Predictions of a model fitted to DFT for materials that may not exist

When tetragonal RhMn$_2$V$_3$ (space group P4/mmm) is calculated with ML-DFT (r2SCAN), the bulk modulus B is 121 GPa.
We ran ML-DFT (r2SCAN) on hexagonal GaPdGe (space group P6$_3$22) and found that its bulk modulus B is 116 GPa.
We ran ML-DFT (r2SCAN) on Ti6MnGe (space group P21/m) and found that its bulk modulus B is 111 GPa.
When trigonal Zn$_3$Li$_2$O$_4$ (space group P-3) is calculated with ML-r2SCAN+U, the bulk modulus B is 112 GPa.